# Approximate values from a learned model for materials that may not exist (not simulated directly)

[ML-r²SCAN] Zr3ScAlZn6O15 (space group Cm, #8), at 300 K: isotopically pure lattice thermal conductivity = 7.4 W m-1 K-1
[ML-r²SCAN+U] Sc2In5Co3B10O30 (space group P-1), at 300 K: isotopically pure lattice thermal conductivity = 12.2 W m-1 K-1
[ML-r²SCAN+rVV10] Al7GaAs8 (space group Cm): average lattice thermal conductivity κL at room temperature without isotope scattering (Boltzmann transport equation, r2SCAN) = 51 W m-1 K-1
[ML-r²SCAN] Ag2HgTiS4 (silver mercury titanium sulfide) (space group P-42m, #111), temperature: 300: average lattice thermal conductivity κL at room temperature without isotope scattering (Boltzmann transport equation, r2SCAN) = 0.48 W m-1 K-1
[ML-r²SCAN+U] BaSrFe4O8 (barium strontium iron oxide) (space group P-31m, #162), at 300 K: isotopically pure lattice thermal conductivity = 1.56 W m-1 K-1
[ML-r²SCAN] Bi4Pb3O12 (space group Pc), at 300 K: isotopically pure lattice thermal conductivity = 1.08 W m-1 K-1
[ML-r²SCAN+rVV10] NaP3O8 (space group P2_1/m, #11): average lattice thermal conductivity κL at room temperature without isotope scattering (Boltzmann transport equation, r2SCAN) = 2.02 W m-1 K-1
[ML-r²SCAN] lead uranate (space group P2_1/c, #14), temperature: 300: average lattice thermal conductivity κL at room temperature without isotope scattering (Boltzmann transport equation, r2SCAN) = 1.80 W m-1 K-1
[ML-r²SCAN+rVV10] CaSn7O4F10 (space group C2/m), at 300 K: isotopically pure lattice thermal conductivity = 1.28 W m-1 K-1
[ML-r²SCAN+U] Sr6Mn5O15 (strontium manganese oxide) (space group P2_1, #4), at 300 K: isotopically pure lattice thermal conductivity = 1.75 W m-1 K-1
[ML-r²SCAN] B2AsP (space group P1, #1): average lattice thermal conductivity κL at room temperature without isotope scattering (Boltzmann transport equation, r2SCAN) = 204 W m-1 K-1
[ML-r²SCAN] HfGe8Si7 (space group F-43m, #216), temperature: 300: average lattice thermal conductivity κL at room temperature without isotope scattering (Boltzmann transport equation, r2SCAN) = 33 W m-1 K-1
[ML-r²SCAN+U] SrScCrO4 (strontium scandium chromium oxide) (space group Pnma, #62), at 300 K: isotopically pure lattice thermal conductivity = 7.4 W m-1 K-1
[ML-r²SCAN] Cu2NiO3 (copper nickel oxide) (space group P-4m2, #115): average lattice thermal conductivity κL at room temperature without isotope scattering (Boltzmann transport equation, r2SCAN) = 26.2 W m-1 K-1
[ML-r²SCAN] CaS2O7 (space group P-1), at 300 K: isotopically pure lattice thermal conductivity = 0.89 W m-1 K-1
[ML-r²SCAN+rVV10] SnGe4O4Se (space group P21): average lattice thermal conductivity κL at room temperature without isotope scattering (Boltzmann transport equation, r2SCAN) = 2.60 W m-1 K-1
[ML-r²SCAN+rVV10] RbYSeS (space group R3m, #160), at 300 K: isotopically pure lattice thermal conductivity = 4.1 W m-1 K-1
[ML-r²SCAN] lutetium niobate (space group P2/c, #13), at 300 K: isotopically pure lattice thermal conductivity = 5.2 W m-1 K-1
[ML-r²SCAN+rVV10] K6ZnAs2Te (space group P-1, #2), temperature: 300: average lattice thermal conductivity κL at room temperature without isotope scattering (Boltzmann transport equation, r2SCAN) = 0.60 W m-1 K-1
[ML-r²SCAN] K2Pt(NO2)3Cl3 (space group P2_1/m, #11), at 300 K: isotopically pure lattice thermal conductivity = 0.70 W m-1 K-1
[ML-r²SCAN] Sr4Sb4O11 (space group P1, #1), at 300 K: isotopically pure lattice thermal conductivity = 1.15 W m-1 K-1
[ML-r²SCAN] AgAlSeS (space group I2_12_12_1, #24), at 300 K: isotopically pure lattice thermal conductivity = 0.69 W m-1 K-1
[ML-r²SCAN+rVV10] Ba2CaAl2As4 (barium calcium aluminum arsenide) (space group C2/m, #12), at 300 K: isotopically pure lattice thermal conductivity = 2.98 W m-1 K-1
[ML-r²SCAN+U] iron(II) titanate (space group Cmcm, #63), at 300 K: isotopically pure lattice thermal conductivity = 7.4 W m-1 K-1